Read every value below as a machine-learned estimate of what the stated method would give, not as a calculation or measurement. Some random noise has been added.

The entry for Rh(111) bonded to rutile-type TiO2(110) with a sheet density of 6.5e14 B atoms per cm² in between (remark: this method failed a lab check: a work of adhesion's change between two substrates) records the estimated r2SCAN+rVV10 relaxed work of separation as about 2.1 J/m2.
With estimated r2SCAN, the relaxed work of separation (impurity left on the energetically preferred surface) for CuZn(110) on wurtzite-type GaN(10-10) with B at a coverage of 0.38 ML where the two meet (remark: not checked against measurements) is 2.4 J/m2.
Estimated r2SCAN+rVV10 puts the relaxed separation work (lower of the values for leaving the impurity on the film or on the substrate) for Sn(100) on Ga2O3(100) (β-gallia structure) with N at 8.9 atoms per nm² where the two meet (remark: this method failed a lab check: a work of adhesion's change between two substrates) at about 0.3 J/m².
The predicted dopant segregation energy (positive if the dopant prefers the semiconductor interior to every interface site) for an interstitial vanadium atom at the LaSi2/SiGe(110) interface (remark: an idealized interface), using estimated r2SCAN, is -1.3 eV.
With estimated HSE06, the binding energy (neutral pair relative to its separate neutral parts, positive if bound) for the nearest-neighbour configuration of substitutional Br and the Ag_i defect in Ge (Fd-3m) is 1.60 eV.
Result for a single Te atom replacing Se and interstitial Ag in adjacent positions in the WSe2 (P63/mmc) lattice, estimated HSE06 level, association energy (energy released on pairing, with all species neutral): 0.4 eV.
Entry for the Cu3Au(111)-on-TiO2(110) (rutile structure) interface carrying 12.5 atoms/nm² of S (remark: not checked against measurements): estimated r2SCAN relaxed work of adhesion = 0.0 J/m2.
If you need the pair dissociation energy (energy needed to split the neutral pair into isolated neutral defects) for As at a site normally held by Ce adjacent to substitutional Cr on the Ce site in fluorite CeO2, estimated HSE06 gives 1.7 eV.
System: interstitial Ni next to the Bi_W substitutional defect in bulk 2H-WSe2; functional: estimated HSE06; binding energy (energy released when two neutral defects form a neutral pair): about 1.20 eV.
Here the binding energy (drop in energy from two distant neutral defects to one neutral pair) for a defect pair in SiGe, ordered as zinc blende (the real alloy is random) with the Sr_Ge substitutional defect next to the O-on-Ge substitution is given by estimated HSE06 as 3.5 eV.
For a defect pair in germanium with Li on a host lattice site next to the Na-on-Ge substitution, the estimated HSE06 binding energy (drop in energy from two distant neutral defects to one neutral pair) is about 2.3 eV.
For a layer of Ir(001) on a substrate of TiN(001) (rock salt structure) with 1.4e15 atoms/cm² of H sandwiched between them (remark: not checked against measurements), the work of separation (relaxed, with the impurity staying on whichever surface gives the lower energy) expected from estimated r2SCAN is 0.8 J/m2.
For Hf substituting for Zn and the S monovacancy on neighbouring sites in zinc-blende ZnS, the estimated HSE06 binding energy (neutral pair relative to its separate neutral parts, positive if bound) is 1.4 eV.
Applied to the Ti interstitial at the interface that Si(001) forms with V2C (remark: an idealized interface), estimated r2SCAN gives the best-site segregation energy as -2.0 eV.
System: one Ti atom in an interstitial position directly beside the Zr_Ge substitutional defect in Ge (Fd-3m); functional: estimated HSE06; binding energy (energy released when two neutral defects form a neutral pair): 2.0 eV.
We report the estimated r2SCAN dopant segregation energy (best interface site relative to the semiconductor interior, negative if the interface is preferred) for one Mg atom in place of a host Si atom at the Hf5Si3 (Mn5Si3 type)/SiGe(110) interface (remark: an idealized interface) as about -1.96 eV.
